| Compound | Symmetry | Method | Formation enthalpy [eV atom⁻¹] |
|---|---|---|---|
| Sr2Th2Cr2Rh13 | P3m1 | ML-r²SCAN | -0.37 |